Machine-learning estimates, not calculations

beta-SiC, complex of Bi at a C site and a Na_i interstitial by estimated HSE06 => fixed-charge binding energy (q = 0) 0.39 eV
HfO2 (space group Pca21), extra K atom between lattice sites next to Mg on the Hf sublattice by ML-estimated HSE06 (remark: shallow levels aren't counted) => thermodynamic charge transition level (-1/-3) from the valence band 6.06 eV